Properties predicted by machine learning (not calculations)

ML-r2SCAN run on NbWMo2 (I41md) finished: plasma frequency = 7.22 eV
ML-r2SCAN run on Hf12Al3AgPdRh (P4/mmm, #123) finished: plasma frequency = 2.98 eV
ML-r2SCAN run on CaFe4As3 (Pnma, #62) finished: plasma frequency = 1.56 eV
ML-r2SCAN run on Hf2AgZn16 (R3m, #160) finished: plasma frequency = 3.97 eV
ML-r2SCAN run on Y3Al3Zn5Ga21 (P4/mmm, #123) finished: plasma frequency = 5.16 eV
ML-r2SCAN run on Sr7In3N2 (Cmmm) finished: plasma frequency = 2.31 eV
ML-r2SCAN run on ScTi3Ge2 (P-3m1) finished: plasma frequency = 2.33 eV
ML-r2SCAN run on Zr2Al2Ga5CoNi2 (P-3m1, #164) finished: plasma frequency = 3.68 eV
ML-r2SCAN run on Ac2Al9In3Te6Pd24 (C2/m, #12) finished: plasma frequency = 2.97 eV
ML-r2SCAN run on Sc4Si2B3Rh7 (P-31m, #162) finished: plasma frequency = 3.12 eV
ML-r2SCAN run on ZrSi12 (I4/mmm) finished: plasma frequency = 2.89 eV
ML-r2SCAN run on Sc6MnGa6Ir3Pd2 (Pmm2) finished: plasma frequency = 2.77 eV
ML-r2SCAN+rVV10 run on Ba8V2CrAs5S7 (Pmmn, #59) finished: plasma frequency = 0.97 eV
ML-r2SCAN run on ScCoLa3 (Pnma, #62) finished: plasma frequency = 1.98 eV
ML-r2SCAN+rVV10 run on Sc7SbSe5 (Cmcm) finished: plasma frequency = 2.21 eV
ML-r2SCAN run on TiNbRhCu (Pmm2, #25) finished: plasma frequency = 4.07 eV